ordered In$_{0.75}$Al$_{0.25}$P (P$\bar{4}$3m), chromium-for-aluminum substitution (Cr$_\text{Al}$)
functional: ML-DD-RSH-CAM
remark: further charges may be stable
(0/-1) CTL above the VBM: 1.05 eV

ordered Ni$_2$Be$_3$Ge$_{1.5}$Sn$_{3.5}$N$_{10}$ (P2$_1$)
functional: ML-HSE06 with spin-orbit coupling where it matters
m$_e$*: 0.54 m0